# Values estimated by a neural network for possibly hypothetical materials (not first-principles results)

NaCd₂ScF₈ [Cmc2₁, #36] by ML-r²SCAN -> density of states effective mass for electrons 0.59 mₑ
LiCuZnGeTe4 [I-4] by ML-HSE06+SOC -> density of states effective mass for electrons 0.46 mₑ
C₄H₄Li₂O₄S [P2₁/c, #14] by ML-r2SCAN+rVV10 -> density of states effective mass for electrons 7.4 mₑ
Na2CeBiSe4 [P2/m] by ML-r²SCAN -> density of states effective mass for electrons 0.54 mₑ
RbKAlF₆ [P3m1, #156] by ML-r²SCAN -> density of states effective mass for electrons 12.7 mₑ
Y₃OsO₇ [Amm2, #38] by ML-r²SCAN -> density of states effective mass for electrons 3.0 mₑ
C₂₄H₃₂Cl₄O₆ [P1̄, #2] by ML-r2SCAN+rVV10 -> density of states effective mass for electrons 8.0 mₑ
LaS₂Br₂ [C2/m, #12] by ML-r2SCAN+rVV10 -> density of states effective mass for electrons 8.6 mₑ
CsKBa₅Nb₈O₂₆ [Imm2, #44] by ML-r²SCAN -> density of states effective mass for electrons 1.39 mₑ
HgAu₂F₈ [C2/m, #12] by ML-r2SCAN+rVV10 -> density of states effective mass for electrons 2.38 mₑ
Li₂AlCl₄F [P4/mmm, #123] by ML-r2SCAN+rVV10 -> density of states effective mass for electrons 0.52 mₑ
RbPHTe₃ [C2/m, #12] by ML-r²SCAN -> density of states effective mass for electrons 0.49 mₑ
SrCo(AsO₄)₂ [C2/m, #12] by ML-r2SCAN+U -> density of states effective mass for electrons 8.4 mₑ
Na₂ZrFeTe₂F₁₇ [Cc, #9] by ML-r²SCAN -> density of states effective mass for electrons 28 mₑ
In₂TcCl₆ [P2₁/c, #14] by ML-r2SCAN+rVV10 -> density of states effective mass for electrons 5.2 mₑ
LaGaV₂S₈ [P3̄m1, #164] by ML-r²SCAN -> density of states effective mass for electrons 4.0 mₑ